La2NiMnO6 [P42/mmc]
functional: ML-HSE06 hybrid DFT
electronic dielectric constant: 5.90

orthorhombic Cs3Hf5H2F25 [Ama2]
functional: ML-r2SCAN meta-GGA
electronic dielectric constant: 2.12

tetragonal Sc5Zr2TiN8 [I4/mmm], Ti_i diffusion, path: the easiest
functional: ML-r2SCAN on a learned potential's paths
migration energy barrier: 1.42 eV

orthorhombic BaMgGa4O8 [Imm2], neutral O vacancy (VO), at the O-rich extreme
functional: ML-r2SCAN meta-GGA
formation energy: 4.10 eV

crystalline WAlN2–amorphous ZrO2 interface
functional: ML-r2SCAN meta-GGA
remark: a learned potential made the glass; this method failed a lab check
effective gate work function φ_m,eff: 3.93 eV

a-Al0.75Ba0.22Hf0.03Ox
functional: ML-r2SCAN with HSE06's shift
remark: a learned potential made the glass; this method failed a lab check
predicted Tauc gap: 5.61 eV

Ti4CAs2N [Fmmm]
functional: ML-r2SCAN meta-GGA
predicted bandgap: 0.00 eV

cubic La3Au3Si2Sb2 [I2_13], temperature: 300
functional: ML-r2SCAN meta-GGA
isotope-pure κ_ph at room temperature, averaged over directions (BTE, r2SCAN): 1.53 W m⁻¹ K⁻¹

BeHg2PbF14 [P-1]
functional: ML-r2SCAN+rVV10
B_0: 19.8 GPa

a-Se0.65S0.24Zr0.11
functional: ML-r2SCAN meta-GGA
remark: a learned potential made the glass
static k value: 9.3

monoclinic NaMn2Si2RhO10 [P2_1]
functional: ML-r2SCAN+U
average electron effective mass: 2.16 m_0

monoclinic Zn5YS6 [C2/m]
functional: ML-r2SCAN+rVV10
B_0: 72 GPa

C2/m Zn2P2O7(021) contacted by Fm-3m Cu(111)
functional: ML-r2SCAN+rVV10 with HSE06 band edges
remark: this method failed a lab check
Φ_Bn: 2.11 eV

amorphous Si89Zn11 oxide
functional: ML-r2SCAN meta-GGA
remark: a learned potential made the glass
static k value: 4.34

(0001)-oriented hexagonal ScNiB3 surface [P-6m2]
functional: ML-RPBE
adsorption energy of CO calculated with the RPBE functional: -1.60 eV

rhombohedral InRh12Sn6 [R-3m]
functional: ML-r2SCAN meta-GGA
plasma frequency: 2.69 eV

hexagonal CuOs3O6 [P-62m]
functional: ML-r2SCAN+rVV10
predicted bandgap: 0.00 eV

ZnTe0.3125S0.6875–In0.125Al0.875As0.8125Sb0.1875 heterointerface (substrate: Ge0.9Sn0.1(001))
functional: ML-HSE06+SOC
remark: this method failed a lab check
valence band offset E_v(ZnS0.6875Te0.3125) − E_v(In0.125Al0.875As0.8125Sb0.1875): -0.36 eV

(111)-oriented monoclinic Y7RhO12 surface [C2/c]
functional: ML-r2SCAN meta-GGA
ionization potential (IP): 4.52 eV

tetragonal Be4Si2Sn3Bi3B4 [I-42m]
functional: ML-GGA-PBEsol
intrinsic resistivity at 300 K: 23.0 μΩ cm

YB12/3C-SiC(110) metal-semiconductor junction
functional: ML-r2SCAN meta-GGA
interfacial energy per unit area (γ_int): 2.41 J m⁻²

(100)-oriented monoclinic Au2AgMg surface [P2_1/m]
functional: ML-r2SCAN meta-GGA
electron work function: 4.41 eV

Fe2O2(WO3) [P21/c], Fe and W on each other's sites, charge: 0
functional: ML-r2SCAN+U
energy cost of swapping two nearby atoms: 2.14 eV

Hf2Pd/CdSe(10-10) metal-semiconductor junction
functional: ML-r2SCAN meta-GGA
interfacial energy per unit area (γ_int): -0.07 J m⁻²

Hf2Si/GaN(0001) metal-semiconductor junction
functional: ML-r2SCAN with HSE06 band edges
remark: this method failed a lab check
Φ_Bn: 0.49 eV

a-Al0.84Ge0.13Zn0.03Ox
functional: ML-r2SCAN+rVV10
remark: a learned potential made the glass
gravimetric density: 3.51 g/cc

(1-20)-oriented triclinic Na3La7Ge2S8 surface [P1]
functional: ML-r2SCAN meta-GGA
E_surf: 0.57 J m⁻²

rhombohedral Rb6PdSi2 [R-3m]
functional: ML-r2SCAN meta-GGA
plasma frequency: 1.49 eV

tetragonal Sr2GaSbO6 [I4/m], Mg incorporated on the Ga sublattice (MgGa), optimal growth conditions for forming the defect
functional: ML-r2SCAN with HSE06 band edges
remark: further charges may be stable
midgap formation energy: 0.23 eV

Pt2Si/ZnSe(110) metal-semiconductor junction
functional: ML-r2SCAN meta-GGA
interfacial energy per unit area (γ_int): 1.25 J m⁻²

(131)-oriented orthorhombic LaPdSi2 surface [Cmcm]
functional: ML-r2SCAN meta-GGA
meta-GGA (r2SCAN) adsorption energy for *C: 2.60 eV

cubic CaZn2Pd [F-43m]
functional: ML-r2SCAN meta-GGA
formation enthalpy: -0.34 eV atom⁻¹